Estimated by a model fitted to DFT

Task: estimate the estimated r²SCAN+rVV10 result for the Bi2Ir2O7(100)/ScS(100) interface.
Answer: ideal work of separation (W_sep) 2.25 J m-2

Q: What does estimated r²SCAN+rVV10 give for the Sb2Te(0001)/PbSe(111) interface (remark: this method failed a lab check: work of separation)?
A: The ideal work of separation (W_sep) is 0.38 J m-2.

Task: estimate the estimated r²SCAN+rVV10 result for the Ga2Te5(100)/SrSb2O6(10-11) interface.
Answer: ideal work of separation (W_sep) 0.38 J m-2

Q: What does estimated r²SCAN+rVV10 give for the Co2MnSn(111)/HfSe2(0001) interface (remark: this method failed a lab check: work of separation)?
A: The ideal work of separation (W_sep) is 1.31 J m-2.

Task: estimate the estimated r²SCAN+rVV10 result for the LiCoO2(0001)/SiSe2(100) interface.
Answer: ideal work of separation (W_sep) 0.24 J m-2

Q: What does estimated r²SCAN+rVV10 give for the CoGa(110)/Ti2AlN(0001) interface?
A: The ideal work of separation (W_sep) is 4.67 J m-2.

Task: estimate the estimated r²SCAN+rVV10 result for the KCl(100)/cubic GeTe(110) interface.
Answer: ideal work of separation (W_sep) 0.22 J m-2

Q: What does estimated r²SCAN+rVV10 give for P4/mmm SrNb4O6(001) on I4/mmm ZrAl3(001)?
A: The ideal work of separation (W_sep) is 1.9 J m-2.

Q: What does estimated r²SCAN+rVV10 give for the CaNb2O4(100)/BaSnO3(110) interface?
A: The ideal work of separation (W_sep) is 1.72 J m-2.

Task: estimate the estimated r²SCAN+rVV10 result for Pna21 BiInO3(100) on Fm-3m RbF(100).
Answer: ideal work of separation (W_sep) 0.44 J m-2

Q: What does estimated r²SCAN+rVV10 give for the Ba2Bi2O5(10-1)/Ge4As2Te7(0001) interface?
A: The ideal work of separation (W_sep) is 0.33 J m-2.

Task: estimate the estimated r²SCAN+rVV10 result for the ZrB12(111)/CaSnF6(01-12) interface (remark: this method failed a lab check: work of separation).
Answer: ideal work of separation (W_sep) 0.63 J m-2

Task: estimate the estimated r²SCAN+rVV10 result for the fcc Co(110)/MgAg(110) interface.
Answer: ideal work of separation (W_sep) 2.57 J m-2

Q: What does estimated r²SCAN+rVV10 give for the 1T'-MoTe2(001)/Ir4Si5(100) interface?
A: The ideal work of separation (W_sep) is 1.23 J m-2.

Q: What does estimated r²SCAN+rVV10 give for the TaB2(10-11)/AlNbO4(110) interface (remark: this method failed a lab check: work of separation)?
A: The ideal work of separation (W_sep) is 1.05 J m-2.

Task: estimate the estimated r²SCAN+rVV10 result for Pnma Pt3Ge2(100) on Pnma NiGe(101).
Answer: ideal work of separation (W_sep) 3.55 J m-2